At the ML-DFT (r2SCAN) level, ScWC2 [P6_3/mmc, hexagonal] shows a resistivity times mean free path of 10.9 ×10⁻¹⁶ Ω m².
At the ML-DFT (r2SCAN) level, ScCaAu3 [Cmcm, orthorhombic] shows a resistivity times mean free path of 16.7 ×10⁻¹⁶ Ω m².